Estimates, from a fitted model

For each compound: ML-estimated Debye temperature [K]; ML-estimated linear thermal expansion coefficient [10⁻⁶/K]; ML-estimated formation enthalpy [eV/atom]
Ba3 Mg4 Pt3 is 183, 16.6, -0.66
O10 W3 Zn1 is 322, 7.1, -2.11
Lu1 Ni1 Si3 is 410, 10.3, -0.64
Tl5S3 is 103, 21.8, -0.33
Cr3Co is 530, 10.2, 0.04
Ce3 O5 Ti1 [P63/mcm] is 387, 11.5, -3.50
Au4 Ce1 Ni4 is 230, 13.6, -0.27
In3Ag5Te7 is 148, 10.6, -0.28
Ni1 O3 Sr2 is 437, 12.8, -2.44
Mg1 P1 Te3 is 174, 14.6, -0.41
Ir1 Mn3 P1 is 383, 11.8, -0.42
In7 Nb3 is 278, 12.0, -0.11
Cr3 Te2 is 233, 13.6, -0.23
H4 O4 P2 Zn1 is 317, 20.9, -1.31
Co2 Ni1 is 462, 13.3, -0.03
TaPtSi0.7Ge0.3 is 281, 9.4, -0.65